A fitted model's guesses for materials that may not exist.

ML-PBEsol gives the (110) surface of TaNb7SnO21 (Cc) an E_surf of 0.8 J/m2.
ML-r²SCAN gives the (10-14) surface of F7N8 (R-3m) an E_surf of 0.0 J/m2.